Estimates, from a fitted model

For each compound: ML-estimated enthalpy of formation ΔH_f [eV/atom]; ML-estimated Debye temperature θ_D [kelvin]; ML-estimated fusion temperature [kelvins]; ML-estimated hardness [GPa]; ML-estimated thermal conductivity [W/(m K)]
Ag4FeO3 (Cc) | -0.57 202 1092 1.8 1.54
FeMnO3 | -1.87 532 1671 9 6.5
CeCaO3 | -3.56 452 2220 6.8 4.51
TlIO2Cl2 | -0.64 138 503 0.70 0.489
BaRe2O8 (barium perrhenate) | -2.05 208 964 2.8 1.79
CoS0.8455O0.0445 | -0.52 430 1486 4.6 7.1
Na3AlB2F12 | -3.35 341 623 2.1 2.84
ZrHf | -0.06 238 2086 2.0 24.1
NiAs3 (No. 204) | -0.20 329 1011 6.6 16.1
Ti4Sb | -0.40 284 1824 5.3 8.7
PrYO3 | -3.84 442 2425 7.6 2.38
Yb3Pt5 (Cmmm) | -1.04 207 2057 4.2 19.5
GdSm3O6 (No. 148) | -3.77 371 2497 7.2 3.08
LiGaH4 (lithium gallium hydride) | -0.14 294 341 1.3 3.40
Co2Se3O21H18 | -1.00 345 510 1.3 1.50
Sr4Sb2O | -1.72 243 1687 2.8 1.15